Rough figures, taken from calculations and perturbed at random

When the Ta–N complex (Ta$_{\mathrm{Hf}}$–N$_{\mathrm{i}}$) in monoclinic HfO$_{2}$ in P2$_{1}$/c is calculated with approximate hybrid DFT (HSE06) (remark: Ta_Hf–N_i can rearrange into a lower defect; N_i can rearrange into a lower defect), the binding energy of the complex (positive = bound) for (Ta$_{\mathrm{Hf}}$-N$_{\mathrm{i}}$)$^{0}$ formed from Ta$_{\mathrm{Hf}}^{+1}$ + N$_{\mathrm{i}}^{-1}$ is 1.03 eV.